# Surrogate-model predictions for known or invented materials

We ran ML-r²SCAN on Ag4 Au4 Mg1 [I4/mmm] and found that its lowest bulk plasmon energy is 12 eV.
When F1 H2 O2 Y1 [P2₁/m] is calculated with ML-r2SCAN shifted to the HSE06 gap, the Δn (long-wavelength limit) is 0.03.
We ran ML-r2SCAN shifted to the HSE06 gap + spin-orbit coupling on At9 Cs3 Fr2 Rb4 [P31m] and found that its direct optical absorption coefficient α at λ = 589 nm is 0 per μm.
We ran ML-HSE06 on Ca3 Cu1 O15 Si4 Sr3 [P-1] and found that its predicted E_g^dir is 4.3 eV.